trigonal rubidium lithium neptunium fluoride RbLiNpF6 [P-31c, #163]
functional: ML-r²SCAN shifted to the HSE06 gap
refractive index n (λ → ∞): 1.418

rhombohedral barium chromium oxide Ba3Cr2O6 [R-3c, #167]
functional: ML-r²SCAN+U shifted to the HSE06 gap
refractive index n (λ → ∞): 2.05

monoclinic Li2Bi2O(BO3)2 [P21/c, #14]
functional: ML-r²SCAN shifted to the HSE06 gap
refractive index n (λ → ∞): 1.98

triclinic C4H6N2O4Se [P-1, #2]
functional: ML-r²SCAN+rVV10 shifted to the HSE06 gap
refractive index n (λ → ∞): 1.75

orthorhombic Bi2SiS5 [Pnma, #62]
functional: ML-r²SCAN shifted to the HSE06 gap + SOC
refractive index n (λ → ∞): 3.06

Rb4BeBi2 [R-3m]
functional: ML-r²SCAN shifted to the HSE06 gap + SOC
refractive index n (λ → ∞): 2.45

monoclinic Pb(SH)I [C2/m, #12]
functional: ML-r²SCAN+rVV10 shifted to the HSE06 gap
refractive index n (λ → ∞): 2.50

monoclinic K2HgPbSe2S2 [C2, #5]
functional: ML-r²SCAN shifted to the HSE06 gap
refractive index n (λ → ∞): 2.46

monoclinic potassium rubidium gadolinium bromide K2RbGdBr6 [P21/c, #14]
functional: ML-r²SCAN shifted to the HSE06 gap + SOC
refractive index n (λ → ∞): 1.63

RbK(SnH)Br [P21/m]
functional: ML-r²SCAN+rVV10 shifted to the HSE06 gap
refractive index n (λ → ∞): 2.23

ZnTeCr2O8 [P-3m1]
functional: ML-r²SCAN+U shifted to the HSE06 gap
refractive index n (λ → ∞): 2.28

triclinic ZnGaAlSSe3 [P1, #1]
functional: ML-r²SCAN+rVV10 shifted to the HSE06 gap
refractive index n (λ → ∞): 2.42